At the ML-r²SCAN level, a (310) slab of tetragonal AlPtTi$_{4}$ [I422, tetragonal] shows a workfunction of 3.99 eV.
At the ML-r2SCAN+rVV10 level, monolayer WSSe (S side down) on Al(110) shows an ideal work of separation (unrelaxed) of 0.59 J/m².
At the ML-r²SCAN level, SrZn2Ti2O7 [Imm2] (at 300 K) shows an isotopically pure κ$_{ph}$ of 5.2 W/mK.
According to ML-r²SCAN, monoclinic Pt$_{6}$IrMn [C2/m, monoclinic] has a predicted band gap of 0.00 eV.
According to ML-r2SCAN+rVV10, the rock salt-type TaN (110)–Rh (001) interface (remark: this method failed a lab check) has an ideal work of separation (W$_{sep}$) of 5.00 J/m².
According to ML-evGW0, triclinic Ga$_{7}$InAg$_{8}$Te$_{8}$S$_{8}$ [P1, triclinic] has a predicted band gap of 1.72 eV.
According to ML-r2SCAN+rVV10, Cmcm CaSO4(010) on Pm-3m RbHgF3(100) (remark: this method failed a lab check) has a separation work of 0.74 J/m².
At the ML-r2SCAN with HSE06 band edges level, a H interstitial ($\mathrm{H_{i}}$) in trigonal Pb$_{5}$Hg$_{3}$Ta$_{4}$O$_{18}$ [P$\bar{3}$m1, trigonal] (at the defect's most favorable μ limit) (remark: further charges may be stable) shows a midgap formation energy of 0.14 eV.
At the ML-r2SCAN+rVV10 level, the TaN (110)–monolayer Bi$_{2}$Te$_{3}$ interface shows an ideal work of separation (unrelaxed) of 2.73 J/m².
At the ML-r2SCAN+rVV10 level, orthorhombic Ca$_{2}$SrSe$_{3}$ [Pbcn, orthorhombic] shows a hole effective mass of 0.83 m₀.
According to ML-r²SCAN, crystalline HfTiC2 on amorphous ZrO2 with 7 O/nm² between them (remark: a learned potential made the glass) has a work of separation W$_{sep}$ without relaxation of 3.42 J/m².
At the ML-r²SCAN level, a (010) slab of orthorhombic CuCaO$_{2}$ [Cmcm, orthorhombic] (from the bulk band edges) shows a VBM depth below vacuum of 3.41 eV.